Machine-learning estimates, not calculations

- FeB-type ZrGe(110)/cubic TbNiSb(110) interface: surrogate r2SCAN+rVV10 (remark: this method failed a lab check: work of separation) W_sep 2 J m⁻²
- cubic ZrRu(110)/orthorhombic Ag2SO4(011) interface: surrogate r2SCAN+rVV10 (remark: this method failed a lab check: work of separation) W_sep 2.3 J m⁻²
- CeO2(111) (fluorite structure) covered by Li(110): surrogate r2SCAN+rVV10 (remark: this method failed a lab check: a work of adhesion's change between two substrates) W_sep 2.1 J m⁻²
- orthorhombic PdGe(011)/tetragonal Bi2O2Te(112) interface: surrogate r2SCAN+rVV10 (remark: this method failed a lab check: work of separation) W_sep 1.1 J m⁻²